Learned estimates of DFT results for materials that may not exist (not simulated directly).

- hexagonal BiAlO$_{3}$ (P6$_{3}$/mmc): ML-HSE06 ε$_{inf}$ 5.0
- monoclinic CuAlTe$_{2}$ (P2$_{1}$/c): ML-r2SCAN electronic part of the relative permittivity at the r²SCAN level 8
- orthorhombic SrSnO$_{4}$H$_{2}$ (Fdd2): ML-HSE06 ε$_{inf}$ 3.0
- triclinic Ca$_{3}$Mg$_{3}$Cd$_{4}$Hg$_{2}$S$_{12}$ (P$\bar{1}$): ML-HSE06 ε$_{inf}$ 5.0
- CoTiF6 (C2/m): ML-HSE06 ε$_{inf}$ 2.4
- GaVO4 (Cmcm): ML-HSE06, on the structure from r2SCAN+U ε$_{inf}$ 3.9
- B1 KH: ML-r2SCAN and r2SCAN+rVV10 ε$_{inf}$ 2.5
- orthorhombic RbSbS$_{2}$ (Cmm2): ML-r2SCAN electronic part of the relative permittivity at the r²SCAN level 5.1
- monoclinic CuAlGe$_{2}$N$_{4}$ (Pc): ML-HSE06 ε$_{inf}$ 5.2
- Mg16Fe8Mo7WO48 (P2/m): ML-HSE06, on the structure from r2SCAN+U ε$_{inf}$ 4.7
- cubic Cu$_{2}$Zn$_{2}$OF$_{6}$ (Fd$\bar{3}$m): ML-r2SCAN ε$_{inf}$ 3.0
- tetragonal Na$_{4}$TeO$_{5}$ (I4/m): ML-HSE06 ε$_{inf}$ 2.8
- tetragonal CsInIr$_{2}$Te$_{4}$ (I422): ML-r2SCAN electronic part of the relative permittivity at the r²SCAN level 11
- trigonal Zn$_{6}$N$_{3}$ClF$_{2}$ (P$\bar{3}$m1): ML-r2SCAN electronic part of the relative permittivity at the r²SCAN level 4.4
- triclinic Na$_{3}$In$_{2}$NiPdCl$_{12}$ (P$\bar{1}$): ML-HSE06, on the structure from r2SCAN+U+rVV10 electronic contribution to the relative permittivity at the HSE06 level 3.2
- monoclinic Au$_{2}$Mg$_{9}$Zn$_{14}$Te$_{24}$ (Pm): ML-r2SCAN electronic part of the relative permittivity at the r²SCAN level 7.1